Sb15H10Br2O2 (space group P-1, triclinic) by ML-r²SCAN+rVV10 shifted to the HSE06 gap → direct absorption at 589 nm 13 per μm
LuScSi3B2O12 (space group P212121, orthorhombic) by ML-r²SCAN shifted to the HSE06 gap → direct absorption at 589 nm 0 per μm
Sr2Sn(OH)8 (space group P21/c, monoclinic) by ML-r²SCAN+rVV10 shifted to the HSE06 gap → direct absorption at 589 nm 0 per μm
MgAu2F8 (space group I-4, tetragonal) by ML-r²SCAN shifted to the HSE06 gap → direct absorption at 589 nm 0 per μm